Estimates, from a fitted model

# ML-estimated lattice thermal conductivity [W/m·K]; ML-estimated fusion temperature [K]; ML-estimated volume per atom [Å³]
Li<sub>2</sub>EuTl<sub>2</sub>: 1.65 910 25.2
Nd<sub>0.765</sub>Gd<sub>0.085</sub>Fe<sub>4</sub>Sb<sub>12</sub>: 1.19 1200 22.4
CsSc0.01Mn0.99As: 2.04 1200 29.2
DyNi0.54Cu0.46Al3: 5.3 1400 17.81
CuAsSeO: 1.46 900 15.86
Nb<sub>0.85</sub>CoSb<sub>0.96</sub>Pt<sub>0.04</sub>: 4.06 1600 17.55
Sb2MoSe: 2.76 1300 22.7
Yb<sub>0.94</sub>Fe<sub>3.92</sub>Mn<sub>0.08</sub>Sb<sub>12.07</sub>: 1.23 1100 22.2